Bi2ScRhO6 (space group P21/c) by ML-r2SCAN -> CBM effective mass 0.72 m_e
YMgInTe3 (yttrium magnesium indium telluride) (space group Cmcm) by ML-r²SCAN+rVV10 -> CBM effective mass 0.60 m_e
TmLuO2(O2) (space group Pm) by ML-r²SCAN+rVV10 -> CBM effective mass 1.80 m_e
monoclinic Ca2Nb2O7 by ML-r2SCAN -> CBM effective mass 1.96 m_e
Cl6 Eu1 Ge1 Tl2 (space group C2/m) by ML-r²SCAN+rVV10 -> CBM effective mass 0.50 m_e
NaSr2NpO6 (sodium strontium neptunium oxide) (space group P2_1/c) by ML-r2SCAN -> CBM effective mass 48 m_e
Li9 Na2 O30 Rb1 Si12 (space group C2/m) by ML-r²SCAN+rVV10 -> CBM effective mass 0.58 m_e
TaRuAs (tantalum ruthenium arsenide) (space group F-43m) by ML-r2SCAN -> CBM effective mass 0.275 m_e
Ca4ZrN4 (calcium zirconium nitride) (space group P-1) by ML-r²SCAN, without spin-orbit coupling, over all directions -> CBM effective mass 0.45 m_e
C4H6BrCuN10 (space group P2/c) by ML-r²SCAN+rVV10 -> CBM effective mass 8.5 m_e
Ag2 Co2 S6 Si1 (space group Cc) by ML-r2SCAN -> CBM effective mass 2.39 m_e
Rb2Li3FeO4 (rubidium lithium iron oxide) (space group Ibam) by ML-r²SCAN+U -> CBM effective mass 25.5 m_e
B3 Fe4 La1 S10 (space group C2) by ML-r²SCAN+U -> CBM effective mass 7.4 m_e
C7H6N4Zn (space group C2/c) by ML-r2SCAN -> CBM effective mass 4.9 m_e
B6 Cr1 Ga5 O18 (space group P-1) by ML-r2SCAN -> CBM effective mass 12.1 m_e
C12H34P12N4 (space group P-1) by ML-r²SCAN+rVV10 -> CBM effective mass 2.66 m_e
C18H14I2O2Se2 (space group P2_1/c) by ML-r²SCAN+rVV10 -> CBM effective mass 4.1 m_e
Ce1 Cl1 O4 V1 (space group C2/m) by ML-r2SCAN -> CBM effective mass 26.5 m_e
C17 Na14 Si1 (space group C2) by ML-r2SCAN -> CBM effective mass 0.91 m_e
AgLaSe2 (space group P-3m1) by ML-r2SCAN -> CBM effective mass 0.68 m_e
As1 F1 Na1 O4 Tl1 (space group C2/c) by ML-r2SCAN -> CBM effective mass 0.42 m_e
CaCd7Te16 (space group R-3) by ML-r²SCAN+rVV10 -> CBM effective mass 0.55 m_e
Ba3AlO3NH2 (space group Cmce) by ML-r²SCAN+rVV10 -> CBM effective mass 1.48 m_e
NaAgCO3 (space group Ibca) by ML-r2SCAN -> CBM effective mass 0.95 m_e
BiTaF8 (space group P21/m) by ML-r²SCAN+rVV10 -> CBM effective mass 5.9 m_e
Cs2V3S6 (cesium vanadium sulfide) (space group P2_1/c) by ML-r²SCAN+rVV10 -> CBM effective mass 7.3 m_e
Ca10 Ge10 In5 Li2 Na3 (space group I222) by ML-r2SCAN -> CBM effective mass 0.45 m_e
K2LiSb (potassium lithium antimonide) (space group P6_3/mmc) by ML-r²SCAN+rVV10 -> CBM effective mass 0.200 m_e
Cd1 Na2 O4 Si1 (space group Pc) by ML-r2SCAN -> CBM effective mass 0.46 m_e
C22H18Cl4O4 (space group C2/m) by ML-r²SCAN+rVV10 -> CBM effective mass 5.4 m_e
BaAu2F8 (barium gold fluoride) (space group P1) by ML-r2SCAN -> CBM effective mass 6.8 m_e
Sr3TiMoO8 (space group P-1) by ML-r2SCAN -> CBM effective mass 3.0 m_e